Learned estimates of DFT results for real and hypothetical materials (not first-principles results)

[ML-DFT-r2SCAN] Y3SbS2 (Immm): bulk modulus B = 82 GPa
[ML-DFT-r2SCAN] NbPdS3 (P6322): bulk modulus B = 85 GPa